Estimated by a model fitted to DFT

crystal, space group, system, method, result
β-Ga2O3, -, Li interstitial beside C replacing a Ga atom, estimated HSE06, binding energy of the neutral pair 0.92 eV
"hafnon, HfSiO4", -, N on the O sublattice and Ta substituting for Si on neighbouring sites, surrogate HSE06, fixed-charge binding energy for N_O(+1) + Ta_Si(+1) → N_O–Ta_Si(+2) -0.03 eV
zinc-blende ZnS, F-43m, Al at a site normally held by Zn with one Hf atom in place of a host Zn atom as its nearest neighbour, ML-predicted HSE06, binding energy (positive if they attract) (Al_Zn(+1) + Hf_Zn(+1) → Al_Zn–Hf_Zn(+2)) -0.31 eV
α-Al2O3, R-3c, nearest-neighbour pair of the Mn_i defect and As occupying one O site, estimated HSE06, binding energy (positive if they attract) (As_O(+2) + Mn_i(+3) → As_O–Mn_i(+5)) -0.77 eV
wurtzite GaN, -, single K interstitial in the first coordination shell of Na occupying one Ga site, ML-estimated HSE06, binding energy of the +1 complex 0.6 eV
"zircon, ZrSiO4", -, interstitial Be and As on the Zr sublattice on neighbouring sites, ML-estimated HSE06, binding energy associated with As_Zr(-3) + Be_i(0) → As_Zr–Be_i(-3) 2.2 eV
2H-WS2, -, arsenic in place of one sulfur atom paired with a chromium atom at an interstitial site, surrogate HSE06, binding energy at E_F = the conduction band's bottom 0.51 eV
c-BN, -, C_N-Si_B pair, ML-estimated HSE06, neutral complex dissociation energy 5.78 eV